Estimated by a model fitted to DFT

Calculations on tetragonal Hf$_{3}$Te$_{2}$(001)/α-CaF$_{2}$(110) with estimated r2SCAN+rVV10 (remark: this method failed a lab check: work of separation) yield a work of separation W$_{sep}$ of 0.29 J/m^2.